Task: estimate the ML-r²SCAN result for neutral v_Pr in tetragonal Ni2PrPt4 in P42/mnm (Pr-rich).
Answer: energy of formation 5.42 eV